Estimated by a model fitted to DFT

monoclinic HfO2, nearest-neighbour pair of a single Hf interstitial and a single Nb atom replacing Hf
functional: ML-estimated HSE06
remark: shallow levels aren't counted
ε(+4/+3) referenced to the valence band edge: 2.85 eV

rutile SnO2 (P42/mnm), substitutional Ca on the Sn site and substitutional Lu on the Sn site side by side
functional: ML-HSE06
remark: shallow levels aren't counted
0/-1 thermodynamic level (from VBM): 1.16 eV

hexagonal GaN, Nb occupying one Ga site directly beside interstitial Co
functional: ML-estimated HSE06
remark: shallow levels aren't counted
transition level above valence band (+3/+2): 1.41 eV

MgO (Fm-3m), one Li atom in place of a host Mg atom next to the Ni_Mg substitutional defect
functional: ML-estimated HSE06
remark: shallow levels aren't counted
energy of the +1/0 transition above the valence band top: 0.72 eV

4H-SiC, complex of Cl substituting for C and substitutional N on the C sublattice
functional: surrogate HSE06
remark: shallow levels aren't counted
thermodynamic charge transition level (+1/0) from the valence band: 2.3 eV

alpha-Al2O3 (R-3c), Ti_Al-F_i pair
functional: ML-HSE06
remark: shallow levels aren't counted
+1/0 thermodynamic level (from VBM): 1.08 eV

InGaZnO4 (P2/m), Fe_Ga-I_O pair, an ordered alloy
functional: ML-estimated HSE06
remark: shallow levels aren't counted
transition level for +1/0 relative to the VBM: 2.07 eV

wurtzite AlN, Na replacing an Al atom beside a La atom occupying an Al site
functional: ML-estimated HSE06
remark: shallow levels aren't counted
+1/0 charge-state transition energy above the VBM: 0.73 eV

zinc-blende CdTe, complex of magnesium replacing a cadmium atom and zirconium replacing a cadmium atom
functional: ML-HSE06
remark: shallow levels aren't counted
+2/0 charge-state transition energy above the VBM: 1.44 eV

cubic CaF2, niobium replacing a calcium atom paired with tungsten in place of one calcium atom
functional: surrogate HSE06
remark: shallow levels aren't counted
ε(0/-1) above the valence band maximum: 7.91 eV

α-quartz SiO2, As on Si's site next to interstitial Cr
functional: estimated HSE06
remark: shallow levels aren't counted
thermodynamic charge transition level (+3/+2) from the valence band: 0.89 eV

bixbyite In2O3, Ca_In-Si_O complex
functional: estimated HSE06
remark: shallow levels aren't counted
+5/+3 level, VBM-referenced: 1.92 eV

rutile GeO2, Mo on Ge's site next to interstitial Cl
functional: surrogate HSE06
remark: shallow levels aren't counted
transition level above valence band (0/-1): 3.35 eV

hexagonal BN, Mo_B substitutional defect immediately neighbouring the Be_B substitutional defect
functional: estimated HSE06
remark: shallow levels aren't counted
+1/0 level, VBM-referenced: 2.02 eV

monoclinic Ga2O3, As on O's site next to In on Ga's site
functional: surrogate HSE06
remark: shallow levels aren't counted
position of the 0/-1 level above the VBM: 2.63 eV

hafnon, HfSiO4, Cl_O-Nb_Hf complex
functional: ML-estimated HSE06
remark: shallow levels aren't counted
+1/0 charge-state transition energy above the VBM: 4.5 eV

diamond-cubic Ge (Fd-3m), Ag on the Ge site paired with a Si atom occupying a Ge site
functional: ML-predicted HSE06
remark: shallow levels aren't counted
transition level for 0/-1 relative to the VBM: 0.15 eV

zinc-blende GaAs (F-43m), complex of substitutional Na on the Ga site and Na at a site normally held by Ga at nearest-neighbour separation
functional: ML-predicted HSE06
remark: shallow levels aren't counted
thermodynamic charge transition level (-2/-3) from the valence band: 0.75 eV

cubic Sc2O3 (Ia-3), nearest-neighbor pair of interstitial Fe and substitutional Se on the O sublattice
functional: estimated HSE06
remark: shallow levels aren't counted
transition level above valence band (+2/+1): 2.67 eV

cuprite Cu2O, Sc on Cu's site next to interstitial Na
functional: ML-predicted HSE06
remark: shallow levels aren't counted
transition level above valence band (+2/+1): 0.96 eV

2H-WS2, Sc at a site normally held by W and one Ag atom in place of a host W atom side by side
functional: ML-HSE06
remark: shallow levels aren't counted
E(0/-1) − E_VBM: 0.14 eV

wurtzite BeO, single Sb atom replacing Be and Ga occupying one Be site side by side
functional: surrogate HSE06
remark: shallow levels aren't counted
+2/0 thermodynamic level (from VBM): 5.72 eV

diamond cubic Si (Fd-3m), nearest-neighbor pair of P in place of one Si atom and substitutional Cd on the Si sublattice
functional: ML-estimated HSE06
remark: shallow levels aren't counted
transition level above valence band (+1/0): 0.15 eV

monoclinic ZrO2 (P21/c), Be_Zr-La_Zr complex
functional: estimated HSE06
remark: shallow levels aren't counted
-1/-3 level relative to the VBM: 2.02 eV

C (Fd-3m), Al on C's site next to vanadium (V, which isn't a vacancy) on C's site
functional: ML-predicted HSE06
remark: shallow levels aren't counted
ε(−1/−2) − Ev: 4.97 eV

HfZrO4 (Pc), one F atom in an interstitial position and Zn at a site normally held by Zr on neighbouring sites, an ordered alloy
functional: ML-estimated HSE06
remark: shallow levels aren't counted
ε(0/-1) above the valence band maximum: 1.01 eV

zinc-blende GaP (F-43m), nearest-neighbor pair of Na in place of one Ga atom and a Cd atom occupying a Ga site
functional: estimated HSE06
remark: shallow levels aren't counted
transition level above valence band (0/-1): 0.19 eV

beta-Si3N4 (P63/m), Fe on Si's site next to a vacancy of Si
functional: ML-predicted HSE06
remark: shallow levels aren't counted
transition level above valence band (0/-1): 1.07 eV

zinc-blende AlAs (F-43m), interstitial H beside Hf on the Al site
functional: surrogate HSE06
remark: shallow levels aren't counted
+2/0 charge-state transition energy above the VBM: 0.48 eV

rhombohedral perovskite LaAlO3, N on O's site next to Sb on La's site
functional: ML-HSE06
remark: shallow levels aren't counted
thermodynamic +5/+3 level above the valence band: 1.12 eV

bulk 2H-WSe2, Ta on W's site next to interstitial C
functional: ML-HSE06
remark: shallow levels aren't counted
location of ε(0/-1) above the valence band edge: 1.41 eV

ZnTe (F-43m), chlorine on the tellurium site paired with molybdenum substituting for zinc
functional: ML-predicted HSE06
remark: shallow levels aren't counted
+2/+1 charge-state transition energy above the VBM: 0.16 eV